Fe6GeI6Mn3Si4 (No. 225)
functional: ML-DFT (r2SCAN)
R(633 nm): 38.4 %

MnO2Rb2 (No. 72), at T = 300 K
functional: ML-r²SCAN+rVV10
lattice thermal diffusivity α_L: 0.75 mm²/s

Rh3InCaS2 (R-3m)
functional: ML-DFT (r2SCAN)
dip reflectivity R_dip: 37.7 %

Pb5ScSr4 (No. 87)
functional: ML-r²SCAN+rVV10
transverse sound velocity: 1.64 km/s